Formula; Space group; Method; Estimated Eg [eV]
Ag2VF5; C2/c; ML-r²SCAN+U; 1.55